Estimated by a model fitted to DFT

With estimated r2SCAN+rVV10, we obtain for C2/m Ni3Sn4(100) on Cmcm La3TaO7(001) (remark: this method failed a lab check: work of separation) a work of interfacial separation of 1.17 J/m^2.
With estimated r2SCAN+rVV10, we obtain for MgPSe3(0001) (R-3) on PbTi3O7(001) (P21/m) a work of interfacial separation of 0.4 J/m^2.
Calculations on Fm-3m HfC(100) on Pm-3m YbPd(110) with estimated r2SCAN+rVV10 yield a work of interfacial separation of 1.98 J/m^2.
Calculations on Co2Si(100) (Pnma) on PdSi(011) (Pnma) with estimated r2SCAN+rVV10 yield a work of interfacial separation of 3.96 J/m^2.
With estimated r2SCAN+rVV10, we obtain for P6/mmm YB2(11-20) on P-6m2 TaN(10-11) a work of interfacial separation of 4.19 J/m^2.
Calculations on AuSn(0001) (P63/mmc) on Pd(111) (Fm-3m) with estimated r2SCAN+rVV10 yield a work of interfacial separation of 2.98 J/m^2.
With estimated r2SCAN+rVV10, we obtain for Pmmn TaNi3(001) on P6222 NbGe2(0001) a work of interfacial separation of 4.51 J/m^2.
With estimated r2SCAN+rVV10, we obtain for PdCu3(110) (Pm-3m) on SnSe(100) (Pnma) (remark: this method failed a lab check: work of separation) a work of interfacial separation of 1.61 J/m^2.
With estimated r2SCAN+rVV10, we obtain for Co2AlSi2(11-20) (P-3m1) on Ru7B3(11-20) (P63mc) a work of interfacial separation of 4.55 J/m^2.
Calculations on ZrAl3(001) (I4/mmm) on Pd(111) (Fm-3m) with estimated r2SCAN+rVV10 yield a work of interfacial separation of 4.82 J/m^2.
With estimated r2SCAN+rVV10, we obtain for Ti3O(0001) (P-31c) on Pt2B(0001) (P63/mmc) a work of interfacial separation of 5.96 J/m^2.
Calculations on Co2Si(100) (Pnma) on CsCuO(100) (Cmcm) with estimated r2SCAN+rVV10 (remark: this method failed a lab check: work of separation) yield a work of interfacial separation of 1.2 J/m^2.
With estimated r2SCAN+rVV10, we obtain for C40-structured TaSi2(10−11) covered by Ru(0001) (remark: this method has passed no lab check, and failed one on pairs that react) a work of separation (WoS) of 4.55 J/m^2.
Calculations on Ibam Ba2ZnAs2(010) on Fd-3m Ge(110) with estimated r2SCAN+rVV10 yield a work of interfacial separation of 0.77 J/m^2.
With estimated r2SCAN+rVV10, we obtain for Hf(10-11) (P63/mmc) on Ba3As2O8(0001) (R-3m) (remark: this method failed a lab check: work of separation) a work of interfacial separation of 0.74 J/m^2.
With estimated r2SCAN+rVV10, we obtain for TmTl(111) (Pm-3m) on W2C(010) (Pbcn) a work of interfacial separation of 3.5 J/m^2.